None of the values below was calculated or measured; each is a machine-learned estimate of what the named method would yield. Some random noise has been added.

The value we adopt for the ML-predicted HSE06 pair binding energy of hexagonal La2O3 containing H on the O sublattice and an interstitial Na atom as nearest neighbours (remark: all defects neutral) is about 2.9 eV.
Modelling Bi(0001) on tetragonal zirconia-type ZrO2(101) with Cl at a dose of 1.3e15 cm^-2 trapped beneath the film (remark: not checked against measurements) with ML-predicted r2SCAN, one finds that the relaxed work of adhesion is 0.18 J/m2.
For reference, the ML-predicted r2SCAN energy of segregation (dopant at the optimal interface site minus dopant in the semiconductor) for the Na interstitial at an interface site in the amorphous HfO2/Ge(001) stack (remark: an idealized interface; a learned potential made the glass) is -3.21 eV.
The ML-predicted HSE06 result for the cluster binding energy (isolated neutral vacancy and dopants minus the neutral cluster) of a monovacancy with one Sb and three Be substituted in its first shell in Si is 6.85 eV.
Applied to silicon with substitutional Sc on the Si site sitting right next to the B_i defect, ML-predicted HSE06 gives the neutral-pair binding energy (positive when the pair is more stable than its separate neutral parts) as 4.1 eV.
With ML-predicted HSE06, the neutral-pair binding energy for a single Al vacancy and the F_O substitutional defect side by side in LaAlO3 is 5.12 eV.
For the relaxed interfacial work of separation of the Al3Sc(111)/Al-ended 211 MAX-type Ta2AlC(0001) interface after the addition of H at 0.38 monolayer coverage (remark: this method has passed no lab check, and failed one on pairs that react), ML-predicted r2SCAN+rVV10 yields 1.81 J/m².
The value we adopt for the ML-predicted HSE06 binding energy of the Se_Te substitutional defect next to Sc at an interstitial site in ZnTe (F-43m) (remark: all defects neutral) is 0.57 eV.
ML-predicted r2SCAN | an extra Al atom between lattice sites located at the Si(001)/PtSn2 (relaxed from COD 1539835) boundary (remark: an idealized interface) | segregation energy per atom (most stable interface position minus a position inside the semiconductor) | -3.00 eV
With exchange and correlation described by ML-predicted r2SCAN, the interface segregation energy (referenced to the dopant inside the semiconductor, negative if the best interface site attracts it) for an interface between amorphous Ga0.9Al0.1O1.5 and Si(001) containing a single C interstitial (remark: an idealized interface; a learned potential made the glass) is -0.8 eV.
Density functional theory with ML-predicted r2SCAN puts the dopant segregation energy for the Cu interstitial sitting between the TiAl film and the SiGe(001) surface (remark: an idealized interface) at -2.4 eV.
What does ML-predicted r2SCAN give for the dopant segregation energy of the Sn_Si substitutional defect at the buried interface of Ti5Sn3-covered Si(001) (remark: an idealized interface)? -0.9 eV.
For a monovacancy with one C and two Be substituted in its first shell in Ge (Fd-3m) (remark: all defects neutral), we find the ML-predicted HSE06 total binding energy to be about 1.3 eV.
The entry for one B atom in an interstitial position adjacent to the Ru interstitial in SiGe, ordered as zinc blende (the real alloy is random) records the ML-predicted HSE06 pair stabilization energy (energy saved by combining two neutral defects into a neutral complex) as 1.60 eV.
ML-predicted r2SCAN+rVV10 puts the interfacial work of separation (both surfaces relaxed, impurity retained by the one that binds it more strongly) for the TiN(001)-on-MoB(112) (α-MoB structure) interface carrying a sheet density of 9.1e14 N atoms per cm² (remark: this method has passed no lab check, and failed one on pairs that react) at 2.04 J/m2.
The relaxed work of adhesion that ML-predicted r2SCAN+rVV10 assigns to the CoAl(110)/Hf-ended HfB2(0001) (aluminium diboride structure) boundary decorated with 0.12 ML of S (remark: this method has passed no lab check, and failed one on pairs that react) is 2.96 J/m2.
